Estimated by a model fitted to DFT

We ran surrogate HSE06 on iron substituting for aluminum next to a Li_i interstitial in α-Al2O3 (R-3c) and found that its binding energy (positive if they attract) (Fermi level at mid-gap) is 0.64 eV.